A fitted model's guesses for real and hypothetical materials:

[ML-r2SCAN+rVV10 with HSE06 band edges] BPO4(100) (I-4) covered by LaZn(110) (Pm-3m) (remark: this method failed a lab check): n-type barrier height = 2.64 eV